Rough figures, taken from calculations and perturbed at random.

Note that the approximate r2SCAN meta-GGA Gibbs free energy of grain boundary segregation for Cd solute in Ti at 900 K is -0.29 eV.
The table lists the approximate r2SCAN meta-GGA Gibbs free energy of grain boundary segregation for O solute in Pd at 750 K as about -0.52 eV.
In approximate r2SCAN meta-GGA, the Gibbs free energy of grain boundary segregation associated with Ca solute in Ni at 550 K is -1.6 eV.
The approximate r2SCAN meta-GGA number for the Gibbs free energy of grain boundary segregation of Ru solute in Mo at 650 K is about -0.78 eV.
The approximate r2SCAN meta-GGA data give the Gibbs free energy of grain boundary segregation for Ta solute in Cu at 500 K as about -0.5 eV.
The approximate r2SCAN meta-GGA functional places the Gibbs free energy of grain boundary segregation for Na in Ru at 800 K at -0.95 eV.
For the Gibbs free energy of grain boundary segregation of Cl solute in Ru at 400 K, approximate r2SCAN meta-GGA yields -1.7 eV.
Based on approximate r2SCAN meta-GGA, the Gibbs free energy of grain boundary segregation for B in Mo at 600 K is estimated at -3.19 eV.
At the approximate r2SCAN meta-GGA level, the Gibbs free energy of grain boundary segregation for Ta in Ir at 650 K is about -0.12 eV.
If you need the Gibbs free energy of grain boundary segregation for Zr solute in Au at 450 K, approximate r2SCAN meta-GGA gives about -0.07 eV.
With the approximate r2SCAN meta-GGA functional, the Gibbs free energy of grain boundary segregation for Sr in Ti at 850 K works out to about -0.4 eV.
At the approximate r2SCAN meta-GGA level, the Gibbs free energy of grain boundary segregation for P solute in Cu at 500 K is about -0.77 eV.
Q: What is the approximate r2SCAN meta-GGA Gibbs free energy of grain boundary segregation for Sr solute in Ag at 800 K? A: about -0.74 eV.
